Surrogate-model predictions

ML-estimated HSE06 hybrid DFT predicts that the $\mathrm{O_{C}}$–$\mathrm{Cl_{C}}$ complex in zincblende silicon carbide has a binding energy (positive if they attract) (Cl_C(+1) + O_C(+2) → Cl_C–O_C(+3)) of 0.15 eV.

ML-estimated HSE06 hybrid DFT gives the $\mathrm{N_{i}}$–$\mathrm{H_{i}}$ complex in cubic scandia a binding energy (positive if they attract) (H_i(+1) + N_i(+1) → H_i–N_i(+2)) of 0.09 eV.

ML-estimated HSE06 hybrid DFT gives the $\mathrm{V_{Zr}}$–$\mathrm{Ga_{Zr}}$ complex in zircon-type ZrSiO$_4$ a binding energy (positive if they attract) (Ga_Zr(-1) + v_Zr(0) → Ga_Zr–v_Zr(-1)) of 0.51 eV.

estimated HSE06 hybrid DFT gives the $\mathrm{Mn_{Ga}}$–$\mathrm{Cu_{Ga}}$ complex in wurtzite gallium(III) nitride a binding energy (positive if they attract) (Cu_Ga(-1) + Mn_Ga(-1) → Cu_Ga–Mn_Ga(-2)) of 0.2 eV.

ML-estimated HSE06 hybrid DFT gives Be on Hf's site next to C on O's site in HfO2 [Pca21] a binding energy (positive if they attract) (between neutral defects) of 6.04 eV.

estimated HSE06 hybrid DFT predicts that As on N's site next to Ca on Al's site in wurtzite AlN [P63mc] has a binding energy (positive if they attract) (As_N(+2) + Ca_Al(0) → As_N–Ca_Al(+2)) of 1.99 eV.

ML-HSE06 hybrid DFT predicts that the $\mathrm{Zn_{Ga}}$–$\mathrm{In_{Ga}}$ complex in monoclinic gallium(III) oxide has a binding energy (positive if they attract) (In_Ga(0) + Zn_Ga(-1) → In_Ga–Zn_Ga(-1)) of 0.02 eV.

surrogate HSE06 hybrid DFT gives the $\mathrm{Na_{i}}$–$\mathrm{Cr_{i}}$ complex in beta-silicon nitride [P6$_3$/m] a binding energy (positive if they attract) (Fermi level at the valence band's top) of -1.28 eV.

ML-estimated HSE06 hybrid DFT gives the $\mathrm{Sc_{Ga}}$–$\mathrm{Fe_{Ga}}$ complex in zincblende gallium(III) arsenide a binding energy (positive if they attract) (Fe_Ga(0) + Sc_Ga(0) → Fe_Ga–Sc_Ga(0)) of 0.06 eV.

surrogate HSE06 hybrid DFT predicts that the $\mathrm{F_{i}}$–$\mathrm{Se_{Si}}$ complex in diamond cubic silicon has a binding energy (positive if they attract) (between neutral defects) of 1.52 eV.

ML-HSE06 hybrid DFT gives the $\mathrm{Si_{In}}$–$\mathrm{Be_{Ga}}$ complex in InGaZnO$_4$ (IGZO) [P2/m] (an ordered alloy) a binding energy (positive if they attract) (Be_Ga(0) + Si_In(+1) → Be_Ga–Si_In(+1)) of 0.25 eV.

ML-HSE06 hybrid DFT predicts that the $\mathrm{C_{i}}$–$\mathrm{Zr_{Ce}}$ complex in ceria (cerium dioxide) has a binding energy (positive if they attract) (between neutral defects) of 0.89 eV.

estimated HSE06 hybrid DFT gives the $\mathrm{K_{i}}$–$\mathrm{V_{O}}$ complex in alpha-quartz silicon dioxide [P3$_2$21] a binding energy (positive if they attract) (Fermi level at the conduction band's bottom) of 0.83 eV.

ML-HSE06 hybrid DFT predicts that Ba on Sn's site next to La on Sn's site in rutile SnO2 [P42/mnm] has a binding energy (positive if they attract) (between neutral defects) of 1.2 eV.

surrogate HSE06 hybrid DFT gives C on O's site next to a vacancy of La in hexagonal La2O3 [P-3m1] a binding energy (positive if they attract) (C_O(0) + v_La(-3) → C_O–v_La(-3)) of 0.62 eV.

ML-predicted HSE06 hybrid DFT predicts that the $\mathrm{Li_{i}}$–$\mathrm{As_{In}}$ complex in zincblende indium(III) phosphide [F$\bar{4}$3m] has a binding energy (positive if they attract) (As_In(+2) + Li_i(+1) → As_In–Li_i(+3)) of -0.63 eV.

ML-HSE06 hybrid DFT gives the $\mathrm{K_{i}}$–$\mathrm{F_{O}}$ complex in zincite (zinc(II) oxide) a binding energy (positive if they attract) (between neutral defects) of -0.5 eV.

surrogate HSE06 hybrid DFT gives the $\mathrm{La_{Ti}}$–$\mathrm{As_{Ti}}$ complex in anatase titania [I4$_1$/amd] a binding energy (positive if they attract) (As_Ti(-1) + La_Ti(-1) → As_Ti–La_Ti(-2)) of 0.19 eV.

estimated HSE06 hybrid DFT predicts that Be on Zr's site next to Si on Zr's site in monoclinic ZrO2 [P21/c] has a binding energy (positive if they attract) (Be_Zr(-2) + Si_Zr(0) → Be_Zr–Si_Zr(-2)) of 0.74 eV.

surrogate HSE06 hybrid DFT predicts that the $\mathrm{As_{W}}$–$\mathrm{Ag_{W}}$ complex in 2H-tungsten diselenide has a binding energy (positive if they attract) (Ag_W(0) + As_W(0) → Ag_W–As_W(0)) of 0.51 eV.

surrogate HSE06 hybrid DFT gives Ga on O's site next to interstitial Cl in bixbyite In2O3 [Ia-3] a binding energy (positive if they attract) (Ga_O(+3) + Cl_i(+1) → Ga_O–Cl_i(+4)) of -0.47 eV.

estimated HSE06 hybrid DFT predicts that the $\mathrm{Li_{i}}$–$\mathrm{As_{C}}$ complex in cubic diamond (carbon) has a binding energy (positive if they attract) (As_C(+1) + Li_i(-1) → As_C–Li_i(0)) of 3.27 eV.

ML-predicted HSE06 hybrid DFT predicts that the $\mathrm{Zr_{Hf}}$–$\mathrm{Ga_{Si}}$ complex in hafnon (hafnium orthosilicate) has a binding energy (positive if they attract) (between neutral defects) of 0.12 eV.

estimated HSE06 hybrid DFT gives the $\mathrm{La_{Hf}}$–$\mathrm{Ba_{Zr}}$ complex in HfZrO$_4$ (HZO) [Pc] (an ordered alloy) a binding energy (positive if they attract) (Ba_Zr(+1) + La_Hf(-1) → Ba_Zr–La_Hf(0)) of 0.38 eV.